{"compound": "Sr2ScAuN", "space_group": "P4/mmm, No. 123", "method": "ML-r2SCAN meta-GGA", "elastic constant (C44) [GPa]": 29.3}
{"compound": "NbNi6Ga", "space_group": "Pm-3m, No. 221", "method": "ML-r2SCAN meta-GGA", "elastic constant (C44) [GPa]": 135.4}
{"compound": "Ta4Ge5V", "space_group": "P4/mmm, No. 123", "method": "ML-r2SCAN meta-GGA", "elastic constant (C44) [GPa]": 112.5}
{"compound": "CsYHgSe3", "space_group": "Cmcm, No. 63", "method": "ML-r²SCAN+rVV10", "elastic constant (C44) [GPa]": 11.6}
{"compound": "Sc6SbS4", "space_group": "Cmcm", "method": "ML-r2SCAN meta-GGA", "elastic constant (C44) [GPa]": 37.3}
{"compound": "Co4Ni3Al", "space_group": "Pmm2, No. 25", "method": "ML-r2SCAN meta-GGA", "elastic constant (C44) [GPa]": 113.6}
{"compound": "Sc6FeCo5Bi4Pd2", "space_group": "P-3m1, No. 164", "method": "ML-r2SCAN meta-GGA", "elastic constant (C44) [GPa]": 47.7}
{"compound": "MgCo5Pd4", "space_group": "P4/mmm", "method": "ML-r2SCAN meta-GGA", "elastic constant (C44) [GPa]": 91.3}
{"compound": "Sc2ZrN3", "space_group": "I4/mmm", "method": "ML-r2SCAN meta-GGA", "elastic constant (C44) [GPa]": 166.6}
{"compound": "KPt2Se3", "space_group": "R-3m, No. 166", "method": "ML-r²SCAN+rVV10", "elastic constant (C44) [GPa]": 9.6}
{"compound": "Mg2CrPO6", "space_group": "Pna21, No. 33", "method": "ML-r²SCAN+U", "elastic constant (C44) [GPa]": 76.8}
{"compound": "Zr5Fe5Ge2AsC2", "space_group": "P2, No. 3", "method": "ML-r2SCAN meta-GGA", "elastic constant (C44) [GPa]": 86.5}
{"compound": "MgAl2Te4", "space_group": "I-4, No. 82", "method": "ML-r²SCAN+rVV10", "elastic constant (C44) [GPa]": 24.8}
{"compound": "MgBiS2Cl", "space_group": "R-3c, No. 167", "method": "ML-r²SCAN+rVV10", "elastic constant (C44) [GPa]": 17.2}
{"compound": "LaPd7Sn2", "space_group": "I4/mmm", "method": "ML-r2SCAN meta-GGA", "elastic constant (C44) [GPa]": 37.1}
{"compound": "Li3TiBi2", "space_group": "P-3m1", "method": "ML-r2SCAN meta-GGA", "elastic constant (C44) [GPa]": 24.5}
{"compound": "ScSe2Te", "space_group": "Cmcm, No. 63", "method": "ML-r²SCAN+rVV10", "elastic constant (C44) [GPa]": 14.4}
{"compound": "La2Zr11Al6Hg6Ge4", "space_group": "R-3m, No. 166", "method": "ML-r2SCAN meta-GGA", "elastic constant (C44) [GPa]": 54.5}
{"compound": "HfFeAs2", "space_group": "P-3m1, No. 164", "method": "ML-r2SCAN meta-GGA", "elastic constant (C44) [GPa]": 89.5}
{"compound": "La2Rb2O2SeS", "space_group": "P4mm, No. 99", "method": "ML-r2SCAN meta-GGA", "elastic constant (C44) [GPa]": 10.8}
{"compound": "Sc2MgN4Ru", "space_group": "R-3m, No. 166", "method": "ML-r2SCAN meta-GGA", "elastic constant (C44) [GPa]": 128.9}
{"compound": "La8ZnGa2", "space_group": "C2/m", "method": "ML-r2SCAN meta-GGA", "elastic constant (C44) [GPa]": 18.6}
{"compound": "Ti4Sn3As", "space_group": "P63/mmc", "method": "ML-r2SCAN meta-GGA", "elastic constant (C44) [GPa]": 62.2}
{"compound": "Mg6TaNb4O13", "space_group": "Fm-3m", "method": "ML-r2SCAN meta-GGA", "elastic constant (C44) [GPa]": 101.1}